Values estimated by a neural network for possibly hypothetical materials (not first-principles results)

ML-DFT-r2SCAN predicts that ORb₃Se₃V (Pnma) (300 K) has an isotopically pure lattice thermal conductivity of 0.46 W/(m K).
ML-DD-RSH-CAM predicts that a Vac_O center in HLi₅O₁₂W₃ (P1̄) (remark: further charges may be stable) has a transition level above valence band (0/-1) of 7.38 eV.